Machine-learning estimates, not calculations

| Compound | Space group | System | Functional | Result |
|---|---|---|---|---|
| InGaZnO4 | P2/m | Be_Ga-Ta_Zn complex, an ordered alloy | surrogate HSE06 | fixed-charge binding energy for Be_Ga(-1) + Ta_Zn(+2) → Be_Ga–Ta_Zn(+1) 0.9 eV |
| 4H-SiC | - | Ga on C's site next to Sc on C's site | estimated HSE06 | complex binding energy, Ga_C(0) + Sc_C(+2) → Ga_C–Sc_C(+2) 1.18 eV |
| alpha-Al2O3 | R-3c | Te on the O sublattice immediately neighbouring N occupying one O site | ML-HSE06 | defect-pair binding energy for N_O(+1) + Te_O(+2) → N_O–Te_O(+3) 1.95 eV |
| wurtzite ZnO | - | B on Zn's site next to Mg on Zn's site | surrogate HSE06 | binding energy of the +1 complex 0.04 eV |
| zinc-blende GaP | F-43m | substitutional Sr on the Ga sublattice paired with interstitial F | ML-HSE06 | equilibrium binding energy at the conduction band's bottom 0.22 eV |
| diamond cubic Si | Fd-3m | interstitial F next to interstitial Li | ML-estimated HSE06 | reaction energy gain for F_i(-1) + Li_i(+1) → F_i–Li_i(0) 0.89 eV |
| Cu2O | Pn-3m | As_O-Cd_Cu complex | ML-HSE06 | pair binding energy (As_O(-1) + Cd_Cu(+1) → As_O–Cd_Cu(0)) 0.94 eV |
| diamond (C) | - | vacancy on the C sublattice directly beside In occupying one C site | ML-HSE06 | pair binding energy for a Fermi level at the valence band's top 8.82 eV |
| rutile TiO2 | - | Cl at an O site next to Mo substituting for Ti | ML-HSE06 | binding energy (positive if they attract) (Cl_O(+1) + Mo_Ti(0) → Cl_O–Mo_Ti(+1)) -0.02 eV |
| HfO2 | Pca21 | N_O-Se_O complex | ML-predicted HSE06 | binding energy (positive if they attract) (N_O(+1) + Se_O(+2) → N_O–Se_O(+3)) 1.72 eV |
| 2H-WSe2 | P63/mmc | Ba on W's site next to N on Se's site | estimated HSE06 | binding energy (Fermi level at the valence band's top) 1.02 eV |
| HfZrO4 | Pc | complex of fluorine at an oxygen site and a Mn_i interstitial, an ordered alloy | surrogate HSE06 | Fermi-level-dependent binding energy at the host's own trapped hole's level -1.17 eV |
| α-quartz GeO2 | P3121 | C on O's site next to interstitial F | ML-estimated HSE06 | binding energy (positive if they attract) (between neutral defects) 3.02 eV |
| bulk 2H-MoS2 | - | complex of Ag at a Mo site and a Ni atom at an interstitial site | ML-HSE06 | binding energy for all-neutral constituents 1.28 eV |
| wurtzite AlN | - | complex of the Mn interstitial and O substituting for N at nearest-neighbour separation | ML-HSE06 | E_B (neutral) 1.22 eV |
| monoclinic ZrO2 | - | 1NN complex of one Ta atom in place of a host Zr atom with the Mn interstitial | estimated HSE06 | binding energy at E_F = the conduction band's bottom 0.38 eV |